Surrogate-model predictions

Q: What does ML-predicted HSE06 give for a complex of substitutional Sc on the Zn site and interstitial Cu at nearest-neighbour separation in zinc-blende ZnTe?
A: The binding energy of the neutral pair is 1.03 eV.

Q: What does ML-estimated HSE06 give for Ca substituting for In next to one Co atom in an interstitial position in zinc-blende InP?
A: The binding energy (positive if they attract) (Fermi level at the conduction band's bottom) is 0.53 eV.

Q: What does estimated HSE06 give for the H_i defect next to substitutional Ta on the Zn site in zinc-blende ZnS?
A: The binding energy (positive if they attract) (Ta_Zn(+1) + H_i(+1) → Ta_Zn–H_i(+2)) is -0.3 eV.

Task: estimate the ML-predicted HSE06 result for a Si_C substitution next to a C interstitial in diamond.
Answer: binding energy (positive if they attract) (Si_C(0) + C_i(-2) → Si_C–C_i(-2)) 2.79 eV

Task: estimate the estimated HSE06 result for a nearest-neighbor pair of P in place of one Ge atom and B at a Ge site in tetragonal GeO2.
Answer: complex binding energy with E_F at the valence band's top 0.34 eV

Task: estimate the surrogate HSE06 result for the nearest-neighbour configuration of substitutional Sn on the Ce site and a single Ta atom replacing Ce in cubic CeO2.
Answer: charge-neutral pair binding energy 0.31 eV

Q: What does ML-predicted HSE06 give for a complex of a K atom occupying an Al site and a Cl atom at an interstitial site in w-AlN?
A: The binding energy for K_Al(-2) + Cl_i(-1) → K_Al–Cl_i(-3) is -0.18 eV.

Q: What does ML-HSE06 give for substitutional manganese on the gallium sublattice next to substitutional strontium on the gallium sublattice in monoclinic Ga2O3?
A: The charge-conserving binding energy for Mn_Ga(+1) + Sr_Ga(-1) → Mn_Ga–Sr_Ga(0) is 0.62 eV.

Task: estimate the ML-predicted HSE06 result for a defect pair of a vanadium interstitial and B replacing Ga in α-GaN.
Answer: complex binding energy (energy released on pairing) for Fermi level in the middle of the gap 1.22 eV

Q: What does ML-predicted HSE06 give for a complex of P at a site normally held by Hf and the Ni-on-Hf substitution at nearest-neighbour separation in ferroelectric orthorhombic HfO2?
A: The energy gain upon Ni_Hf(-3) + P_Hf(-3) → Ni_Hf–P_Hf(-6) is -0.38 eV.

Q: What does ML-HSE06 give for a single Fe interstitial in the first coordination shell of C at an interstitial site in θ-Al2O3?
A: The charge-neutral pair binding energy is 1.44 eV.

Task: estimate the surrogate HSE06 result for the O_Si-Sn_Ge complex in SiGe, ordered as zinc blende (the real alloy is random).
Answer: binding energy (positive if they attract) (between neutral defects) 0.73 eV